Predictions of a model fitted to DFT for materials that may not exist (not simulated directly):

- trigonal EuMg2Bi2 (space group P-3m1, no. 164): ML-HSE06 electronic permittivity 11
- TiGeTe (2L): ML-r²SCAN+rVV10 (remark: this method failed a lab check) work of separation 0.46 J/m²
- a-Si0.51Sc0.49O1.755: ML-r²SCAN with HSE06's shift (remark: a learned potential made the glass; this method failed a lab check) predicted Tauc gap 6.0 eV
- film of TiAlN2(001) [rock salt (100)] on ScAlN2(010) [wurtzite (10-10)]: ML-r²SCAN+rVV10 (remark: this method failed a lab check) work of separation 2.1 J/m²
- amorphous Hf77Si15Zr8 oxynitride with 17% N: ML-r²SCAN+rVV10 (remark: a learned potential made the glass) Young's modulus 145 GPa
- Zn3BeSe4 (space group I-42m), Li on Be's site, in the growth that favours it most: ML-r²SCAN with HSE06 band edges (remark: further charges may be stable) formation energy with Fermi level in mid gap -0.2 eV
- monoclinic La7RhPt4 (001) surface (space group Cm, no. 8): ML-r2SCAN surface energy 0.7 J/m2
- vanadium phosphide/diamond(110) interface: ML-r2SCAN interface energy 4.1 J/m²
- amorphous Sr0.7Mg0.3O/4H-SiC interface: ML-r²SCAN with hybrid band edges (remark: a learned potential made the glass; this method failed a lab check) electron barrier -0.4 eV
- TaGaC (space group Pma2): ML-r2SCAN predicted band gap 0.0 eV
- Fe2HgAs2 (space group P21/m), (001) surface: ML-r2SCAN surface energy 0.3 J/m2
- amorphous As93Sc7 oxide: ML-r2SCAN (remark: a learned potential made the glass) formation energy -1.9 eV/atom
- amorphous Si27Se73: ML-r²SCAN+D3 (remark: a learned potential made the glass) formation energy -0.3 eV/atom
- a-SiOxNy (O:N = 53:47): ML-r2SCAN (remark: a learned potential made the glass) static dielectric constant 6.0
- a-Si0.73Li0.27O1.595: ML-r²SCAN+rVV10 (remark: a learned potential made the glass) Young's modulus 66 GPa
- orthorhombic Ta11Ti4B20 (space group Immm, no. 71): ML-r2SCAN plasma frequency 4.2 eV
- orthorhombic Mg6Si2Ge (space group Immm, no. 71): ML-r2SCAN formation energy -0.2 eV/atom
- chromia(10-11) covered by thorium dioxide (110): ML-r²SCAN+rVV10 with HSE06 band edges valence offset (film less substrate) -0.7 eV
- orthorhombic Ca2FC2H (001) surface (space group Pnma, no. 62), from the bulk band edges: ML-r2SCAN ionization potential 4.7 eV
- junction between Al0.5Ga0.5As and In0.1875Al0.8125As0.8125Sb0.1875, pseudomorphic on GaAs(001): ML-HSE06 with spin–orbit coupling (remark: this method failed a lab check) electron barrier from the first layer into the second -0.3 eV
- Nb3AlNi12As8Ir4 (space group I4/mmm), (112) surface: ML-r2SCAN adsorption energy of OOH by r2SCAN 2.7 eV
- indium(101)/β-gallia-structured alumina(100) interface: ML-r²SCAN+rVV10 (remark: this method failed a lab check) work of separation 0.4 J/m²
- film of potassium triselenide (100) on Ba2ZnN2(110): ML-r²SCAN+rVV10 (remark: this method failed a lab check) work of separation 0.6 J/m²
- cubic Sc3SbS3 (space group I4132, no. 214), interchange of one S atom and one Sb atom, charge: 0: ML-r2SCAN energy to exchange two nearby atoms 0.4 eV
- palladium(100) on a potassium aurate (010) substrate: ML-r²SCAN+rVV10 with HSE06 band edges (remark: this method failed a lab check) electron barrier 1.9 eV
- cubic Hf3N4 (space group Fd-3m, no. 227), missing nitrogen atom (VN): ML-r²SCAN with HSE06 band edges (remark: further charges may be stable) transition level above valence band (+1/0) 2.0 eV
- Co3Si/amorphous zirconia gate stack: ML-r2SCAN (remark: a learned potential made the glass; this method failed a lab check) effective work function 4.3 eV
- tetragonal CsTiTe2 (space group I-4m2, no. 119): ML-r2SCAN bulk modulus 24 GPa
- amorphous Fe61Si39 oxide: ML-r²SCAN with HSE06's shift (remark: a learned potential made the glass; this method failed a lab check) predicted Tauc gap 4.3 eV
- ThIrC2 (space group Amm2): ML-r2SCAN formation energy -0.4 eV/atom
- PdPb2 on AlN(0001): ML-r²SCAN with HSE06 band edges (remark: this method failed a lab check) electron barrier 2.3 eV
- H solute in Pt at 600 K: ML-r2SCAN free energy of segregation to grain boundaries -0.1 eV